Machine-learning estimates, not calculations

{"formula": "Si", "case": "0 state of As_int, diamond-cubic", "xc": "ML-predicted r2SCAN", "activation energy for migration [eV]": 0.27}
{"formula": "WSe2", "sg": "P63/mmc", "case": "+3 state of Nb atom at an interstitial site, bulk 2H", "xc": "ML-predicted r2SCAN", "energy barrier for diffusion (excluding formation) [eV]": 1.63}